| Formula | Symmetry | Functional | Conduction-band effective mass [mₑ] |
|---|---|---|---|
| KBaAlMoO6 | F-43m | ML-r²SCAN | 1.23 |
| C6H15ClN2S | P-1 | ML-r²SCAN+rVV10 | 4.4 |
| CrSrLi2O3N | Pmn21 | ML-r²SCAN, without spin-orbit coupling, over all directions | 6.0 |
| C7H10B2O5 | P-1 | ML-r²SCAN+rVV10 | 5.0 |